Values estimated by a neural network.

When the ML platinum diselenide/cadmium (10-10) interface is calculated with ML-r2SCAN+rVV10, the work per unit area to rigidly separate the interface is 0.5 J/m^2.